Q: What does ML-r2SCAN give for a-HfO$_2$ with a largely disordered Co overlayer (remark: a learned potential made the glass; this method failed a lab check)?
A: The effective gate work function φ$_m$,eff is 4.4 eV.

Q: What does ML-r2SCAN+U give for LiCoHP2O7 in P-1?
A: The formation energy per atom is -2.2 eV/atom.

Q: What does ML-r2SCAN give for the TiIr/BeTe (001) interface?
A: The interfacial energy per unit area (γ$_{int}$) is 0.9 J/m2.

Q: What does ML-r2SCAN with HSE06 band edges give for Re on Mo's site in Ca2Mo3N8 in P63mc (in the growth that favours it most) (remark: further charges may be stable)?
A: The formation energy (E$_F$ = E$_g$/2) is 0.7 eV.

Q: What does ML-r2SCAN give for a-ZrO$_2$ with a crystalline HfZrN$_2$ overlayer (remark: a learned potential made the glass)?
A: The work per unit area to separate the interface without relaxation is 2.4 J/m2.

Task: estimate the ML-r2SCAN result for amorphous In60Co25P15 oxide (remark: a learned potential made the glass).
Answer: zero-frequency dielectric constant 14

Q: What does ML-r2SCAN give for the (100) surface of cubic Ti$_3$Mg$_2$S$_8$ in P2$_1$3?
A: The ionization energy is 6.5 eV.

Q: What does ML-r2SCAN give for the (100) surface of Y8Si5 in I4/mcm?
A: The surface energy is 1.2 J/m2.

Q: What does ML-HSE06 with spin–orbit coupling give for In0.625Al0.375As0.875P0.125/InAs0.4375P0.5625 on InP(001) (remark: this method failed a lab check)?
A: The E$_c$(second layer) - E$_c$(first layer) is -0.3 eV.

Q: What does ML-DD-RSH-CAM give for Cl on the O site (Cl$_\text{O}$) in rhombohedral Pt$_3$Ca$_2$O$_8$ in R$\bar{3}$m (remark: further charges may be stable)?
A: The (0/+) level relative to the valence band maximum is 1.9 eV.

Task: estimate the ML-r2SCAN+rVV10 result for Ru (10$\bar{1}$0)/single-layer α-In$_2$Se$_3$ (octahedral In down).
Answer: energy per unit area to separate the interface into unrelaxed slabs 4.0 J/m2

Q: What does ML-HSE06 give for the (112) surface of orthorhombic TaGaO$_4$ in Pnc2 (from the bulk band edges)?
A: The ionization energy is 9.0 eV.